Rough figures, taken from calculations and perturbed at random

wurtzite GaN, Fe_{Ga}-F_{N} by approximate HSE06 => pairing energy (F_{N}[2+] + Fe_{Ga}[0] -> (F_{N}-Fe_{Ga})[2+], energy released on pairing) -0.24 eV